Neural-network predictions for known or invented materials.

ML-r2SCAN gives Sc5In6Ga4Ni10 (space group R-3) a shear modulus of elasticity of 50 GPa. ML-HSE06 with spin–orbit coupling predicts that the Si1−xGex (x = 0.1875)/Si heterojunction, (001) orientation, at the in-plane lattice constant of Si0.5Ge0.5 (remark: this method failed a lab check) has a conduction band offset of Si with respect to Si0.8125Ge0.1875 of -0.15 eV.